1. a-GeSiSbSeS (atomic ratio Ge:Si:Sb:Se:S = 16:10:7:6:61): ML-r2SCAN+D3 (remark: a learned potential made the glass) predicted gap without tail states 2.4 eV
2. a-GaGeTeSe (atomic ratio Ga:Ge:Te:Se = 16:30:46:8): ML-HSE06 (remark: a learned potential made the glass) predicted gap without tail states 1.5 eV
3. a-GeSeS (atomic ratio Ge:Se:S = 21:9:70): ML-HSE06 (remark: a learned potential made the glass) predicted gap without tail states 3.1 eV
4. a-Si28.5Y5.8O65.7: ML-HSE06 (remark: a learned potential made the glass) predicted gap with tail states 6.0 eV
5. amorphous As65Se25Te10: ML-HSE06 (remark: a learned potential made the glass) predicted gap without tail states 1.7 eV
6. a-AlGeS (atomic ratio Al:Ge:S = 17:11:72): ML-HSE06 (remark: a learned potential made the glass) predicted gap without tail states 3.0 eV
7. a-Mg–Si–Ti–O–N (21.5 at.% Mg, 16.9 at.% Si, 2.9 at.% Ti, 54 at.% O and 4.7 at.% N): ML-r2SCAN (remark: a learned potential made the glass) predicted gap with tail states 3.1 eV
8. a-GeSiTe (atomic ratio Ge:Si:Te = 34:28:38): ML-HSE06 (remark: a learned potential made the glass) predicted gap without tail states 1.4 eV
9. a-GeSeS (atomic ratio Ge:Se:S = 23:55:22): ML-HSE06 (remark: a learned potential made the glass) predicted gap without tail states 2.6 eV
10. amorphous Si68Al32 oxynitride with 40% N: ML-r2SCAN (remark: a learned potential made the glass) predicted gap with tail states 3.6 eV
11. amorphous As20Ge19Al19Se32Te10: ML-HSE06 (remark: a learned potential made the glass) predicted gap without tail states 2.0 eV
12. a-Si28.1Al4.4Ta1.4O66.2: ML-r2SCAN (remark: a learned potential made the glass) predicted gap with tail states 4.5 eV
13. S₀.₇₃As₀.₁₉Ga₀.₀₈ glass: ML-r2SCAN+D3 (remark: a learned potential made the glass) predicted gap without tail states 1.8 eV
14. a-GeSiAsTe (atomic ratio Ge:Si:As:Te = 25:6:32:37): ML-HSE06 (remark: a learned potential made the glass) predicted gap without tail states 1.4 eV
15. a-Si–Al–O–N (23.5 at.% Si, 16.3 at.% Al, 37.9 at.% O and 22.3 at.% N): ML-r2SCAN (remark: a learned potential made the glass) predicted gap with tail states 3.5 eV
16. a-Si19.8Al15.1Sc1.1O64: ML-HSE06 (remark: a learned potential made the glass) predicted gap with tail states 5.7 eV